ML-r²SCAN gives amorphous Zn81Sn15Ga4 oxide (remark: a learned potential made the glass) a static relative permittivity of 13.3.